Machine-learning estimates, not calculations

| Formula | Theory | Remark | Result |
|---|---|---|---|
| Ag2BaSnS4(001) [I222] with a CuAu(110) [P4/mmm] overlayer | estimated r2SCAN+rVV10 | this method failed a lab check: work of separation | work per unit area to separate the interface into two free surfaces 1 J/m2 |
| La2O3(0001) [P-3m1] with a Li2Te(111) [Fm-3m] overlayer | estimated r2SCAN+rVV10 | - | work per unit area to separate the interface into two free surfaces 0.7 J/m2 |
| P63/mmc Ta2AlC(0001) on I41/amd WB(001) | estimated r2SCAN+rVV10 | - | work per unit area to separate the interface into two free surfaces 5.9 J/m2 |
| Fm-3m Th(100) on Cm AlGa3N4(010) [wurtzite (11-20)] | estimated r2SCAN+rVV10 | this method failed a lab check: work of separation | work per unit area to separate the interface into two free surfaces 2.5 J/m2 |
| MgCu2(111) [Fd-3m] with a SrGa4(103) [I4/mmm] overlayer | estimated r2SCAN+rVV10 | - | work per unit area to separate the interface into two free surfaces 2.2 J/m2 |
| ZnO(11-20) [P6_3mc] with a Bi2GeO5(100) [Cmc2_1] overlayer | estimated r2SCAN+rVV10 | - | work per unit area to separate the interface into two free surfaces 2.1 J/m2 |
| TiAl3(101) [I4/mmm] with a NbGa3(001) [I4/mmm] overlayer | estimated r2SCAN+rVV10 | - | work per unit area to separate the interface into two free surfaces 3.1 J/m2 |
| LiTl(100) [Pm-3m] with a BaAg5(0001) [P6/mmm] overlayer | estimated r2SCAN+rVV10 | - | work per unit area to separate the interface into two free surfaces 1.4 J/m2 |
| Fm-3m Co2MnSn(100) on Fm-3m BaO(100) | estimated r2SCAN+rVV10 | this method failed a lab check: work of separation | work per unit area to separate the interface into two free surfaces 1.4 J/m2 |
| I41/amd Mo2N(001) on Pnnm PtO2(100) | estimated r2SCAN+rVV10 | this method failed a lab check: work of separation | work per unit area to separate the interface into two free surfaces 4.2 J/m2 |
| Ni3C(01-12) [R-3c] with a Fe(110) [Im-3m] overlayer | estimated r2SCAN+rVV10 | - | work per unit area to separate the interface into two free surfaces 4.3 J/m2 |
| Ca2SnO4(010) [Pbam] with a ZrPtGe(100) [Pnma] overlayer | estimated r2SCAN+rVV10 | this method failed a lab check: work of separation | work per unit area to separate the interface into two free surfaces 3.6 J/m2 |
| ZrO2(110) [Pca2_1] with a RbI(110) [Fm-3m] overlayer | estimated r2SCAN+rVV10 | - | work per unit area to separate the interface into two free surfaces 0.7 J/m2 |
| Pbam Ti9Se2(010) on R-3m RbSmSe2(10-11) | estimated r2SCAN+rVV10 | this method failed a lab check: work of separation | work per unit area to separate the interface into two free surfaces 1 J/m2 |
| NbIr3(100) [Pm-3m] with a K(100) [Im-3m] overlayer | estimated r2SCAN+rVV10 | - | work per unit area to separate the interface into two free surfaces 1.6 J/m2 |
| CoPt(001) [P4/mmm] with a ZrC(100) [Fm-3m] overlayer | estimated r2SCAN+rVV10 | - | work per unit area to separate the interface into two free surfaces 3.2 J/m2 |
| LaN(100) [Fm-3m] with a CdO(100) [Fm-3m] overlayer | estimated r2SCAN+rVV10 | - | work per unit area to separate the interface into two free surfaces 1.3 J/m2 |
| BaTiO3(100) [P4mm] with a FeRh(100) [Pm-3m] overlayer | estimated r2SCAN+rVV10 | this method failed a lab check: work of separation | work per unit area to separate the interface into two free surfaces 2.4 J/m2 |
| LaMg(100) [Pm-3m] with a Hf5Ge3(0001) [P6_3/mcm] overlayer | estimated r2SCAN+rVV10 | - | work per unit area to separate the interface into two free surfaces 2.4 J/m2 |
| Nb(110)/ilmenite-type ZnTiO3(0001) | estimated r2SCAN+rVV10 | this method failed a lab check: a work of adhesion's change between two substrates | reversible work per unit area to separate the interface into two free surfaces 1.7 J/m2 |
| I41md TaP(103) on Fm-3m CoSi2(111) | estimated r2SCAN+rVV10 | - | work per unit area to separate the interface into two free surfaces 2.2 J/m2 |
| Ga(010)/antifluorite-type Li2O(111) | estimated r2SCAN+rVV10 | this method failed a lab check: a work of adhesion's change between two substrates | reversible work per unit area to separate the interface into two free surfaces 0.5 J/m2 |
| ScTe(10-10) [P6_3/mmc] with a Fe(110) [Im-3m] overlayer | estimated r2SCAN+rVV10 | - | work per unit area to separate the interface into two free surfaces 1.5 J/m2 |
| FeRh(100) [Pm-3m] with a RhSi(100) [P2_13] overlayer | estimated r2SCAN+rVV10 | - | work per unit area to separate the interface into two free surfaces 3.8 J/m2 |